Machine-learning estimates, not calculations

Task: estimate the ML-r²SCAN+rVV10 result for the P-6m2 TaN(10-10)/P6_3/mmc Be(0001) interface.
Answer: W_sep 1.75 J m-2

Q: What does ML-r²SCAN+rVV10 give for the Fm-3m CaF2(110)/P4/nmm BiOBr(001) interface?
A: The W_sep is 0.22 J m-2.

Task: estimate the ML-r²SCAN+rVV10 result for the F-43m InP(110)/Ama2 Sr2SnS4(100) interface.
Answer: W_sep 0.56 J m-2

Task: estimate the ML-r²SCAN+rVV10 result for the Pm-3m Pd3Sn(111)/Fd-3m CoAl2O4(111) interface (remark: this method failed a lab check: work of separation).
Answer: W_sep 1.33 J m-2

Q: What does ML-r²SCAN+rVV10 give for the Cmcm ZrSi(010)/Fm-3m DyH2(111) interface?
A: The W_sep is 1.77 J m-2.

Task: estimate the ML-r²SCAN+rVV10 result for the P2_13 RhSi(110)/R-3m AgScO2(01-12) interface (remark: this method failed a lab check: work of separation).
Answer: W_sep 1.52 J m-2

Task: estimate the ML-r²SCAN+rVV10 result for the P-6m2 ZrTe(10-10)/R-3m LaSb5O12(10-14) interface (remark: this method failed a lab check: work of separation).
Answer: W_sep 0.29 J m-2

Task: estimate the ML-r²SCAN+rVV10 result for the P4_2/mmc PtS(112)/Cmc2_1 Zn2PN3(100) interface.
Answer: W_sep 0.96 J m-2

Task: estimate the ML-r²SCAN+rVV10 result for Pt(001) on MoC(10−11) (tungsten carbide structure) (remark: this method has passed no lab check, and failed one on pairs that react).
Answer: W_sep 4.87 J m-2

Task: estimate the ML-r²SCAN+rVV10 result for the P-3m1 TiTe2(0001)/Fm-3m NiSi2(111) interface.
Answer: W_sep 0.77 J m-2

Q: What does ML-r²SCAN+rVV10 give for the P-62m Pd2Ge(10-10)/Pbam Ti9Se2(010) interface?
A: The W_sep is 3.06 J m-2.

Q: What does ML-r²SCAN+rVV10 give for the I4/mcm Hf2Si(101)/I222 Ag2BaSnSe4(001) interface (remark: this method failed a lab check: work of separation)?
A: The W_sep is 1.92 J m-2.